# Properties predicted by machine learning for possibly hypothetical materials (not calculations)

At the ML-r2SCAN with HSE06 band edges level, interstitial O in Cs3Si3Cl5O5 in I213 (in the growth that favours it most) (remark: further charges may be stable) shows a formation energy with Fermi level in mid gap of 2.22 eV.
At the ML-r2SCAN+rVV10 with HSE06 band edges level, the S vacancy (VS) in triclinic Sn4SeS3 in P-1 (in the growth regime where the defect forms most readily) (remark: further charges may be stable) shows a formation energy with Fermi level in mid gap of 1.45 eV.
At the ML-r2SCAN with HSE06 band edges level, interstitial Na in LaYO3 in Pnma (in the growth that favours it most) (remark: further charges may be stable) shows a formation energy with Fermi level in mid gap of 1.46 eV.
At the ML-r2SCAN+rVV10 with HSE06 band edges level, F on Te's site in Zn3Fe4Te3S8 in P41212 (in the growth that favours it most) (remark: further charges may be stable) shows a formation energy with Fermi level in mid gap of 1.31 eV.
At the ML-r2SCAN with HSE06 band edges level, a Ca-on-Mg antisite (CaMg) in monoclinic CaMgSi2O6 in C2/c (in the growth regime where the defect forms most readily) (remark: further charges may be stable) shows a formation energy with Fermi level in mid gap of 0.62 eV.
According to ML-r2SCAN+rVV10 with HSE06 band edges, a Sb-on-Se antisite (SbSe) in tetragonal AgIn2SbSe2 in I-4m2 (in the growth regime where the defect forms most readily) (remark: further charges may be stable) has a formation energy with Fermi level in mid gap of 0.78 eV.
At the ML-r2SCAN+rVV10 with HSE06 band edges level, a Zn-on-Tl antisite (ZnTl) in monoclinic CuZnTlSe3 in Cm (in the growth regime where the defect forms most readily) (remark: further charges may be stable) shows a formation energy with Fermi level in mid gap of 0.19 eV.
At the ML model of the study of a defect (r2SCAN, against HSE06's band edges) level, the H interstitial (H_i) in monoclinic TaON in P2_1/c (remark: further charges may be stable) shows a defect's formation energy in mid-gap, under the growth that favours it of 0.73 eV.
According to ML-r2SCAN with HSE06 band edges, vanadium on the Ge site in orthorhombic CdGeAsP in I2_12_12_1 (in the growth regime where the defect forms most readily) (remark: further charges may be stable) has a formation energy with Fermi level in mid gap of 1.50 eV.
At the ML model of the study of a defect (r2SCAN, against HSE06's band edges) level, Os on the Ag site (OsAg) in monoclinic Ag2CdSiTeS3 in Cm (remark: further charges may be stable) shows a defect's formation energy in mid-gap, under the growth that favours it of 3.16 eV.
At the ML model of the study of a defect (r2SCAN+rVV10, against HSE06's band edges) level, Te vacancy in AgGeCaYTe4 in P1 (remark: further charges may be stable) shows a defect's formation energy in mid-gap, under the growth that favours it of 2.60 eV.
At the ML-r2SCAN+rVV10 with HSE06 band edges level, Mg on Li's site in Li2LaIrH8 in P-3 (in the growth that favours it most) (remark: further charges may be stable) shows a formation energy with Fermi level in mid gap of -0.14 eV.